Estimated by a model fitted to DFT

Calculations on the 1NN complex of the Ta-on-La substitution with Si on the O sublattice in hexagonal La2O3 [P-3m1] with surrogate HSE06 (remark: shallow levels aren't counted) yield a thermodynamic charge transition level (+2/+1) from the valence band of 3.18 eV.